Predictions of a model fitted to DFT for real and hypothetical materials (not first-principles results):

We ran ML-r2SCAN meta-GGA on ordered Zr0.9375Ti0.0625Si in Cm and found that its bulk modulus B is 148 GPa.

When amorphous zirconium-nickel-phosphorus (48 at.% Zr, 35 at.% Ni and 17 at.% P) is calculated with ML-r2SCAN meta-GGA (remark: a learned potential made the glass), the gravimetric density is 6.96 g cm⁻³.

We ran an ML model of an optimally tuned hybrid with spin-orbit coupling on Ac2H4KN4Na in P-1 and found that its estimated E_gap is 3.10 eV.

We ran ML-r²SCAN+rVV10 on LSO(10-1) grown on lanthanum hafnate (110) (remark: this method failed a lab check) and found that its work of separation is 1.24 J/m^2.

When BS3Sn in P2_1/c is calculated with ML-HSE06 hybrid DFT, the estimated E_gap is 2.27 eV.

We ran ML-r2SCAN meta-GGA on a dilute Ti impurity in Ir in Fm-3m and found that its heat of solution ΔH_sol from the pure element is -2.86 eV.

We ran ML-r²SCAN+rVV10 with HSE06 band edges on tungsten(110)/monoclinic tungsten trioxide-structured tungsten trioxide (010) and found that its n-type SBH is -0.15 eV.

We ran ML-HSE06 hybrid DFT on Ca2O6RuY in P2_1/c and found that its estimated E_gap is 2.46 eV.

We ran an ML model of a learned potential on amorphous S64Ta36 oxide and found that its specific mass is 4.27 g cm⁻³.

We ran ML-r²SCAN with HSE06 band edges on a silicon vacancy in CuGeSe3Si in Cc (remark: further charges may be stable) and found that its (0/-) charge transition level above the VBM is 0.43 eV.

When the gallium antimonide/a-Hf0.8Ho0.2O1.9 interface is calculated with ML-r²SCAN with hybrid band edges (remark: a learned potential made the glass; this method failed a lab check; 4f levels left out), the electron barrier height is 2.33 eV.

We ran ML-r2SCAN meta-GGA on the (100) Al2Ge3N4 surface in P2_1 (from the bulk band edges) and found that its VBM depth below vacuum is 5.05 eV.